Machine-learning estimates, not calculations

| compound | functional | remark | work of separation [J/m²] |
|---|---|---|---|
| CuPd(110) on top of ζ-Fe2N-type V2C(111) | ML-predicted r²SCAN+rVV10 | this method has passed no lab check, and failed one on pairs that react | 3.5 |